Q: What does ML-HSE06 hybrid DFT give for B on Zn's site in Zn2V2O7 (C2/c) (remark: further charges may be stable)?
A: The transition level ε(1+/0) measured from the VBM is 2.97 eV.

Q: What does ML-r²SCAN with HSE06 band edges give for N on the Te site (N(Te)) in cubic Nb3In2Te5 (I-43m) (remark: further charges may be stable)?
A: The transition level ε(1+/0) measured from the VBM is 0.37 eV.

Q: What does ML-r²SCAN with HSE06 band edges give for a H interstitial (H(i)) in monoclinic Li2C2O4 (P21/c) (remark: further charges may be stable)?
A: The transition level ε(1+/0) measured from the VBM is 3.13 eV.

Q: What does ML-HSE06 hybrid DFT give for a Si vacancy (V(Si)) in monoclinic CeSi6PoO16 (Pm) (remark: further charges may be stable)?
A: The transition level ε(1+/0) measured from the VBM is 1.23 eV.

Q: What does ML-HSE06 hybrid DFT give for Si on Al's site in ZnInAlO4 (Cmcm) (remark: further charges may be stable)?
A: The transition level ε(1+/0) measured from the VBM is 3.31 eV.

Task: estimate the ML-HSE06 hybrid DFT result for Au vacancy in Sr4RbAuO6 (Cmcm) (remark: further charges may be stable).
Answer: transition level ε(1+/0) measured from the VBM 1.03 eV

Q: What does ML-r²SCAN+rVV10 with HSE06 band edges give for Ni on the Si site (Ni(Si)) in monoclinic Si2OS3 (Cm) (remark: further charges may be stable)?
A: The transition level ε(1+/0) measured from the VBM is 0.37 eV.

Q: What does ML-HSE06 hybrid DFT give for Co on the Cu site (Co(Cu)) in monoclinic BiCuO2 (P21/m) (remark: further charges may be stable)?
A: The transition level ε(1+/0) measured from the VBM is 1.16 eV.

Q: What does ML-HSE06 hybrid DFT give for the S self-interstitial (S(i)) in trigonal Bi2Mg4S9 (P-3c1) (remark: further charges may be stable)?
A: The transition level ε(1+/0) measured from the VBM is 0.63 eV.

Q: What does ML-HSE06 hybrid DFT give for C on the vanadium site (C(V)) in columbite-type ZnV2O6 (remark: further charges may be stable)?
A: The transition level ε(1+/0) measured from the VBM is 1.02 eV.

Q: What does ML-r²SCAN with HSE06 band edges give for Ba on the K site (Ba(K)) in rhombohedral K3Na8Bi3Mo2Se16 (R-3) (remark: further charges may be stable)?
A: The transition level ε(1+/0) measured from the VBM is 1.13 eV.

Task: estimate the ML-HSE06 hybrid DFT result for the Ta self-interstitial (Ta(i)) in monoclinic Ba2Ta2O7 (C2/m) (remark: further charges may be stable).
Answer: transition level ε(1+/0) measured from the VBM 4.54 eV

Task: estimate the ML-DD-RSH-CAM result for N on the O site (N(O)) in tetragonal Na3SiB3O8 (P-4) (remark: further charges may be stable).
Answer: transition level ε(1+/0) measured from the VBM 2.46 eV

Q: What does ML-r²SCAN with HSE06 band edges give for H on the Se site (H(Se)) in orthorhombic Sr2Y2Se5 (Pnnm) (remark: further charges may be stable)?
A: The transition level ε(1+/0) measured from the VBM is 1.99 eV.

Task: estimate the ML-HSE06 hybrid DFT result for La on the Ba site (La(Ba)) in orthorhombic BaTiO3 (C2221) (remark: further charges may be stable).
Answer: transition level ε(1+/0) measured from the VBM 3.54 eV

Q: What does ML-DD-RSH-CAM give for O on the As site (O(As)) in cubic GaAs (F-43m) (remark: further charges may be stable)?
A: The transition level ε(1+/0) measured from the VBM is 0.83 eV.